Machine-learning estimates, not calculations

According to surrogate HSE06, a single Hf atom replacing In immediately neighbouring the Ga-on-O substitution in bixbyite In2O3 has a charge-conserving binding energy for Ga_O(+5) + Hf_In(+1) → Ga_O–Hf_In(+6) of -1.52 eV.